Calculated results with some random noise added

At the approximate HSE06 level, the Hf_Si-Mg_Si pair in alpha-quartz SiO2 (space group P3221) shows an association energy for Hf_Si(0) + Mg_Si(-2) → Hf_Si–Mg_Si(-2) of -0.06 eV.

At the approximate HSE06 level, gallium in place of one magnesium atom beside aluminum on the magnesium site in rock-salt MgO shows an equilibrium binding energy at the conduction band's bottom of 0.55 eV.